Estimates, from a fitted model

For each compound: ML-estimated lattice contribution to the thermal conductivity [W/(m K)]; ML-estimated bulk modulus [GPa]; ML-estimated mean atomic volume [Å³]; ML-estimated formation enthalpy [eV/at.]
Sr<sub>3</sub>Pd<sub>1.7</sub>Rh<sub>0.3</sub> is 0.92 33.9 31.4 -0.46
CoNi<sub>0.162</sub>PPd<sub>0.648</sub> is 4.10 184 12.22 -0.53
GeHo3SbTe7 is 0.65 45.2 29.5 -1.0
Cu<sub>0.01</sub>Bi<sub>2</sub>Te<sub>0.3</sub>S<sub>2.7</sub> is 0.74 38.0 26.5 -0.30
NbGeRu<sub>2</sub> is 6.8 258 14.37 -0.49
Sn<sub>3</sub>Os is 2.20 110 21.7 -0.06
Cd<sub>0.03</sub>Hg<sub>0.97</sub>Te is 0.79 43.1 33.6 -0.17
InSnSe<sub>3</sub> is 1.19 33.9 27.0 -0.50
Ca2ZnAs2 is 1.92 53 23.9 -1.0
Mg<sub>0.31</sub>Ni<sub>13.69</sub>P<sub>7</sub> is 2.99 179 11.37 -0.53
InTe<sub>2</sub>Mo<sub>2</sub> (space group P2<sub>1</sub>/m, monoclinic) is 2.71 41.9 24.4 -0.23
ErAsPd is 3.27 116 18.88 -1.2
Ba0.94V3.8Ti0.2Te12.08 is 1.12 36.2 28.0 -0.51
Ba3AlSb3 is 0.86 30.4 38.1 -1.0
AgSbSe<sub>3</sub> is 0.53 38.8 24.6 -0.17
In<sub>6</sub>Cu<sub>2</sub>Ge<sub>3</sub>Sb<sub>2</sub>Te<sub>17</sub> is 0.64 32.4 31.1 -0.28
Ca<sub>2</sub>ZnSb<sub>2</sub> (space group P6<sub>3</sub>/mmc, hexagonal) is 1.33 42.9 28.0 -0.9
Nb0.0324Ta0.7776CoSb is 2.95 151 17.75 -0.31
Ni<sub>6</sub>Ge<sub>3</sub>Si<sub>7</sub> is 9.9 147 13.53 -0.30
Tl<sub>0.8</sub>In<sub>0.1</sub>Sn<sub>0.9</sub>Se<sub>2</sub> is 0.408 26.0 28.4 -0.44
BaTm<sub>2</sub>Cd<sub>2</sub>P<sub>4</sub> is 2.00 61 23.8 -1.1
NiPb is 3.14 96 18.41 -0.04
Ca<sub>5</sub>Ga<sub>2</sub>Si<sub>6</sub> is 3.28 62 22.4 -0.48
Sm2InNi2 is 3.33 72 21.2 -0.48
TiAuSn is 4.34 109 19.20 -0.39
Ce<sub>4</sub>AlCd is 1.75 37.2 30.0 -0.27
Ba<sub>5</sub>Ga<sub>2</sub>Sb<sub>6</sub> is 0.78 33.7 36.1 -1.0
Ba<sub>0.98</sub>Co<sub>4</sub>Sb<sub>11.33</sub>P<sub>0.75</sub> is 2.61 92 22.6 -0.26
CdInAgSe<sub>3</sub> is 0.83 47.2 27.6 -0.55
InGeTe<sub>2.4</sub>P<sub>0.6</sub> is 1.21 33.6 30.2 -0.28
Ca<sub>3</sub>InP<sub>3</sub> is 2.29 53 24.2 -1.1